V2Ni3 (space group P4/mmm) / ML-DFT (r2SCAN) / plasma energy 3.89 eV